Estimated by a model fitted to DFT

According to surrogate HSE06, the O_N substitutional defect in the first coordination shell of the Ni interstitial in wurtzite AlN (remark: shallow levels aren't counted) has a location of ε(+2/+1) above the valence band edge of 1.58 eV.
At the ML-estimated r2SCAN level, mobile interstitial Na [+1] in MgO [Fm-3m] (rock-salt) shows a migration energy of 1.03 eV.
According to ML-estimated r2SCAN, vacancy-assisted Ta on Si sites (with V_Si) carrying total charge 0 in silicon has an activation energy for migration of 2.12 eV.
According to ML-estimated HSE06, the V_O-C_i pair in beta-Ga2O3 (remark: shallow levels aren't counted) has a ε(+4/+3) above the valence band maximum of 1.67 eV.
According to ML-HSE06, the Zn-on-Sn substitution next to substitutional As on the O site in rutile SnO2 [P42/mnm] has a pair binding energy at total charge +1 of 4.05 eV.
At the estimated HSE06 level, the nearest-neighbour configuration of a single Be atom replacing Ga and interstitial Cr in ZB GaAs shows a neutral complex dissociation energy of 1.55 eV.
According to estimated HSE06, the V_Hf defect in the first coordination shell of one N atom in an interstitial position in monoclinic HfO2 [P21/c] has a neutral-state association energy of 4.99 eV.
According to surrogate HSE06, Nb on the Ti site next to an extra, interstitial Cu atom in tetragonal SrTiO3 (remark: shallow levels aren't counted) has a +4/+3 level below the conduction band minimum of 3 eV.
At the ML-predicted HSE06 level, Ag substituting for Si with Sc at a site normally held by Si as its nearest neighbour in 4H-SiC (remark: shallow levels aren't counted) shows a (-2/-3) level measured from the valence band maximum of 2.02 eV.
At the ML-predicted HSE06 level, the Pd_Ge–V_Ge complex [+2] in germanium shows a migration barrier of 1.24 eV.
At the surrogate HSE06 level, substitutional selenium on the oxygen sublattice next to zinc substituting for silicon in quartz (SiO2) [P3221] (remark: shallow levels aren't counted) shows a transition level above valence band (+3/+2) of 0.62 eV.
At the ML-HSE06 level, nitrogen substituting for oxygen next to sulfur replacing an oxygen atom in bixbyite In2O3 [Ia-3] shows a binding energy when E_F lies at mid-gap of 1.3 eV.
According to ML-predicted HSE06, the +1 state of Bi in interstitial configuration in bixbyite Sc2O3 has a diffusion barrier of 1.46 eV.
According to surrogate HSE06, a single Ta atom replacing Hf and the O vacancy side by side in hafnon (HfSiO4) (remark: shallow levels aren't counted) has a thermodynamic charge transition level (-2/-3) from the valence band of 6.34 eV.
At the ML-estimated r2SCAN level, migration of interstitial Ti in CdTe [F-43m] (zinc-blende, charge +2) shows a diffusion barrier of 1 eV.
According to surrogate HSE06, a complex of one H atom in an interstitial position and a single Ga atom replacing Zr at nearest-neighbour separation in HfZrO4 [Pc] (an ordered alloy) has a fixed-charge binding energy for Ga_Zr(-1) + H_i(+1) → Ga_Zr–H_i(0) of 0.6 eV.